Estimates from a network trained on simulations for known or invented materials (not first-principles results):

When S on Sr's site in Sr2YAlS5 (Cmc21) (in the growth that favours it most) is calculated with ML-r2SCAN+rVV10 with HSE06 band edges (remark: further charges may be stable), the ΔH_f (E_F = E_VBM + E_g/2) is 1.55 eV. We ran an ML model of the study of a defect (r2SCAN, against HSE06's band edges) on an O_Zn center in CdZnTe2 (I-42d) (remark: further charges may be stable) and found that its defect formation energy E_f (E_F at midgap, most favorable chemical potentials) is 2.11 eV. When a H_i center in cubic spinel zinc silicate is calculated with an ML model of the study of a defect (r2SCAN, against HSE06's band edges) (remark: further charges may be stable), the defect formation energy E_f (E_F at midgap, most favorable chemical potentials) is 1.17 eV. When a V_Si center in LiSiSe2 (P2/m) (growth conditions most conducive to defect formation) is calculated with ML-r2SCAN with HSE06 band edges (remark: further charges may be stable), the ΔH_f (E_F = E_VBM + E_g/2) is 1.09 eV. We ran ML-r2SCAN with HSE06 band edges on a Ta_Mo center in molybdenum trioxide (MoO3) (Pna21) (growth conditions most conducive to defect formation) (remark: further charges may be stable) and found that its ΔH_f (E_F = E_VBM + E_g/2) is 1.49 eV. When an Al_Mg center in AgMg2InS4 (I-42m) (growth conditions most conducive to defect formation) is calculated with ML-r2SCAN with HSE06 band edges (remark: further charges may be stable), the ΔH_f (E_F = E_VBM + E_g/2) is 0.08 eV. We ran ML-r2SCAN with HSE06 band edges on a Ti_Ta center in Li2TaNbO6 (R3) (growth conditions most conducive to defect formation) (remark: further charges may be stable) and found that its ΔH_f (E_F = E_VBM + E_g/2) is 0.43 eV. We ran ML-r2SCAN with HSE06 band edges on a Be_B center in Mg8B5N10I (Imma) (growth conditions most conducive to defect formation) (remark: further charges may be stable) and found that its ΔH_f (E_F = E_VBM + E_g/2) is 2.21 eV. When interstitial H in Be2Sn2AsP3 (C2) is calculated with an ML model of the study of a defect (r2SCAN, against HSE06's band edges) (remark: further charges may be stable), the defect formation energy E_f (E_F at midgap, most favorable chemical potentials) is 1.79 eV. When Mg on In's site in BaIn2O4 (P21/c) (in the growth that favours it most) is calculated with ML-r2SCAN with HSE06 band edges (remark: further charges may be stable), the ΔH_f (E_F = E_VBM + E_g/2) is 0.96 eV. When a Co_Mg center in magnesium telluride (MgTe) (P63/mmc) is calculated with an ML model of the study of a defect (r2SCAN+rVV10, against HSE06's band edges) (remark: further charges may be stable), the defect formation energy E_f (E_F at midgap, most favorable chemical potentials) is 0.86 eV. We ran an ML model of the study of a defect (r2SCAN+rVV10, against HSE06's band edges) on an As_i center in KTiS2 (R3m) (remark: further charges may be stable) and found that its defect formation energy E_f (E_F at midgap, most favorable chemical potentials) is 2.57 eV. We ran ML-r2SCAN+rVV10 with HSE06 band edges on a Fe_Te center in ZnAlSbTe (R3m) (growth conditions most conducive to defect formation) (remark: further charges may be stable) and found that its ΔH_f (E_F = E_VBM + E_g/2) is 2.04 eV. We ran ML-r2SCAN with HSE06 band edges on an O_N center in magnesium cyanamide (MgCN2) (P63/mmc) (growth conditions most conducive to defect formation) (remark: further charges may be stable) and found that its ΔH_f (E_F = E_VBM + E_g/2) is 3.12 eV. When a Li_Ta center in lithium orthotantalate (Li3TaO4) (P2/c) (growth conditions most conducive to defect formation) is calculated with ML-r2SCAN with HSE06 band edges (remark: further charges may be stable), the ΔH_f (E_F = E_VBM + E_g/2) is 1.90 eV. When an As_Se center in Mg2TeSe (R3m) is calculated with an ML model of the study of a defect (r2SCAN+rVV10, against HSE06's band edges, with one trapped carrier's self-interaction removed) (remark: further charges may be stable), the defect formation energy E_f (E_F at midgap, most favorable chemical potentials) is 0.58 eV.